Surrogate-model predictions

- bixbyite In2O3 (Ia-3), C on In's site next to Ti on In's site: surrogate DFT-HSE06 binding energy (positive if they attract) (between neutral defects) 0.24 eV
- β-SiC, C-site Na next to C-site Nb (Na$_\text{C}$–Nb$_\text{C}$): ML-DFT-HSE06 binding energy (positive if they attract) (Fermi level at the valence band's top) -0.35 eV
- InP, In-site B next to an interstitial Cu atom (B$_\text{In}$–Cu$_\text{i}$): ML-predicted DFT-HSE06 binding energy (positive if they attract) (B_In(0) + Cu_i(+1) → B_In–Cu_i(+1)) 0.19 eV
- zircon (ZrSiO$_4$), Si-site Al next to Si-site Be (Al$_\text{Si}$–Be$_\text{Si}$): ML-estimated DFT-HSE06 binding energy (positive if they attract) (Al_Si(+1) + Be_Si(+1) → Al_Si–Be_Si(+2)) 0.83 eV
- Si, O at a substitutional site next to an interstitial Li atom (O$_\text{Si}$–Li$_\text{i}$): ML-DFT-HSE06 binding energy (positive if they attract) (between neutral defects) 1.4 eV
- α-Al$_2$O$_3$ (#167), Al-site La next to an interstitial Fe atom (La$_\text{Al}$–Fe$_\text{i}$): estimated DFT-HSE06 binding energy (positive if they attract) (La_Al(0) + Fe_i(0) + e⁻ → La_Al–Fe_i(-1)) 0.42 eV
- HfZrO$_4$ (#7), Hf-site Al next to Hf-site Re (Al$_\text{Hf}$–Re$_\text{Hf}$), ordered alloy structure: estimated DFT-HSE06 binding energy (positive if they attract) (Al_Hf(-1) + Re_Hf(+2) → Al_Hf–Re_Hf(+1)) 0.58 eV
- hexagonal BN, N-site Cl next to B-site Zr (Cl$_\text{N}$–Zr$_\text{B}$): ML-predicted DFT-HSE06 binding energy (positive if they attract) (Cl_N(0) + Zr_B(-1) → Cl_N–Zr_B(-1)) 2.21 eV
- anatase TiO$_2$ (#141), O-site As next to Ti-site Ba (As$_\text{O}$–Ba$_\text{Ti}$): surrogate DFT-HSE06 binding energy (positive if they attract) (Fermi level at the host's own trapped hole's level) -0.52 eV
- AlN, N-site Se next to Al-site Y (Se$_\text{N}$–Y$_\text{Al}$): surrogate DFT-HSE06 binding energy (positive if they attract) (Fermi level at the valence band's top) 0.43 eV
- InGaZnO$_4$ (#10), Ga-site Nb next to In-site W (Nb$_\text{Ga}$–W$_\text{In}$), ordered alloy structure: ML-predicted DFT-HSE06 binding energy (positive if they attract) (Fermi level at mid-gap) -1.36 eV
- C (#227), Be at a substitutional site next to an interstitial Mn atom (Be$_\text{C}$–Mn$_\text{i}$): ML-DFT-HSE06 binding energy (positive if they attract) (between neutral defects) 7.68 eV
- β-Ga2O3 (C2/m), P on Ga's site next to Zn on Ga's site: surrogate DFT-HSE06 binding energy (positive if they attract) (P_Ga(0) + Zn_Ga(-1) → P_Ga–Zn_Ga(-1)) 0.22 eV
- molybdenite (MoS$_2$) (#194), Mo-site Li next to a missing Mo atom (Li$_\text{Mo}$–V$_\text{Mo}$): surrogate DFT-HSE06 binding energy (positive if they attract) (Fermi level at the conduction band's bottom) 0.02 eV
- cubic Y2O3 (Ia-3), Ge on Y's site next to S on O's site: ML-predicted DFT-HSE06 binding energy (positive if they attract) (Ge_Y(+1) + S_O(+2) → Ge_Y–S_O(+3)) 1.07 eV
- α-quartz SiO$_2$, O-site Ga next to Si-site Sr (Ga$_\text{O}$–Sr$_\text{Si}$): ML-predicted DFT-HSE06 binding energy (positive if they attract) (Ga_O(-1) + Sr_Si(-2) → Ga_O–Sr_Si(-3)) -0.77 eV
- Si$_2$N$_2$O (#36), O-site Cl next to N-site Te (Cl$_\text{O}$–Te$_\text{N}$): surrogate DFT-HSE06 binding energy (positive if they attract) (Cl_O(-1) + Te_N(-1) → Cl_O–Te_N(-2)) -0.02 eV
- GaN, Ga-site Mn next to N-site Te (Mn$_\text{Ga}$–Te$_\text{N}$): ML-estimated DFT-HSE06 binding energy (positive if they attract) (Mn_Ga(0) + Te_N(+1) → Mn_Ga–Te_N(+1)) 0.98 eV
- hafnon (HfSiO$_4$), Si-site Fe next to Si-site Na (Fe$_\text{Si}$–Na$_\text{Si}$): ML-predicted DFT-HSE06 binding energy (positive if they attract) (Fe_Si(0) + Na_Si(0) → Fe_Si–Na_Si(0)) 0.92 eV
- GaAs, As-on-Ga antisite next to an interstitial Na atom (As$_\text{Ga}$–Na$_\text{i}$): ML-DFT-HSE06 binding energy (positive if they attract) (As_Ga(0) + Na_i(+1) + 2 e⁻ → As_Ga–Na_i(-1)) 0.37 eV
- zinc-blende BAs, B-site Ag next to As-site Se (Ag$_\text{B}$–Se$_\text{As}$): ML-estimated DFT-HSE06 binding energy (positive if they attract) (Ag_B(0) + Se_As(+1) → Ag_B–Se_As(+1)) 0.84 eV
- alpha-quartz GeO2 (P3121), Ba on Ge's site next to Mg on Ge's site: estimated DFT-HSE06 binding energy (positive if they attract) (Ba_Ge(-1) + Mg_Ge(0) → Ba_Ge–Mg_Ge(-1)) 2.74 eV
- HfO2 (Pca21), Fe on Hf's site next to interstitial O: ML-predicted DFT-HSE06 binding energy (positive if they attract) (Fe_Hf(-1) + O_i(-2) → Fe_Hf–O_i(-3)) 0.04 eV
- ZnTe, Te-site Se next to a missing Zn atom (Se$_\text{Te}$–V$_\text{Zn}$): ML-DFT-HSE06 binding energy (positive if they attract) (between neutral defects) 0.25 eV
- beta-Si$_3$N$_4$, Si-site Ge next to an interstitial C atom (Ge$_\text{Si}$–C$_\text{i}$): ML-predicted DFT-HSE06 binding energy (positive if they attract) (between neutral defects) 0.27 eV
- CuAu-I ordered InGaAs$_2$, In-site Sb next to an interstitial H atom (Sb$_\text{In}$–H$_\text{i}$), ordered alloy structure: ML-DFT-HSE06 binding energy (positive if they attract) (between neutral defects) -0.02 eV
- 2H-WSe2 (P63/mmc), La on W's site next to Te on Se's site: estimated DFT-HSE06 binding energy (positive if they attract) (between neutral defects) 0.19 eV
- fluorite CaF$_2$, Ca-site B next to an interstitial H atom (B$_\text{Ca}$–H$_\text{i}$): surrogate DFT-HSE06 binding energy (positive if they attract) (Fermi level at mid-gap) 0.72 eV
- zinc-blende SiGe (#216), Ge-site C next to Si-site Se (C$_\text{Ge}$–Se$_\text{Si}$), ordered alloy structure: surrogate DFT-HSE06 binding energy (positive if they attract) (C_Ge(0) + Se_Si(0) → C_Ge–Se_Si(0)) 0.66 eV
- wurtzite ZnO (P63mc), Ba on Zn's site next to interstitial H: ML-DFT-HSE06 binding energy (positive if they attract) (Fermi level at mid-gap) 0.28 eV
- monoclinic ZrO$_2$ (#14), Zr-site Al next to a missing Zr atom (Al$_\text{Zr}$–V$_\text{Zr}$): ML-DFT-HSE06 binding energy (positive if they attract) (Al_Zr(-1) + v_Zr(-2) → Al_Zr–v_Zr(-3)) 0.7 eV
- 2H-WS$_2$, W-site Cd next to an interstitial F atom (Cd$_\text{W}$–F$_\text{i}$): surrogate DFT-HSE06 binding energy (positive if they attract) (Fermi level at the conduction band's bottom) -0.98 eV